Ca2Mn3O8 (11-20) (#186)
functional: ML-r2SCAN+U
ionization potential (IP): 5.68 eV

P213 RhSi(111) on Pm-3m YbPd(111)
functional: ML-r2SCAN+rVV10
remark: this method failed a lab check
interfacial work of separation: 3.45 J m⁻²

ordered Ca1.5Sr1.5In3Te8 (10-14) (#166)
functional: ML-r2SCAN+rVV10
vacuum work function: 5.01 eV

Nd3AsO7 (#63)
functional: ML-r2SCAN
ε(0): 26.6

ErCe2O4Cl (#123)
functional: ML-r2SCAN
ε(0): 20.6

SrBi2O4 (#12), sulfur atom occupying a bismuth lattice site (SBi), in the growth that favours it most
functional: ML-r2SCAN+rVV10 with HSE06 band edges
remark: further charges may be stable
defect formation energy E^f for a mid-gap Fermi level: 1.23 eV

C16H10Br2O3 (#2)
functional: ML-r2SCAN+U
shear modulus: 4.9 GPa

Ba3RhBi (#221)
functional: ML-r2SCAN+D3
estimated bandgap energy: 0.00 eV

Pt(111)/SnSe monolayer
functional: ML-r2SCAN+rVV10 with HSE06 band edges
remark: this method failed a lab check
n-type Schottky barrier: 0.87 eV

K(110) deposited on HfO2(110) (polar orthorhombic hafnia type)
functional: ML-r2SCAN+rVV10 with HSE06 band edges
n-type Schottky barrier: 1.58 eV

Be2CoCu3Hg3Ge3 (I4/mmm), (211) surface
functional: ML-PBEsol
vacuum work function: 4.52 eV

TiTa5Nb4 (010) (#57)
functional: ML-PBEsol
vacuum work function: 4.71 eV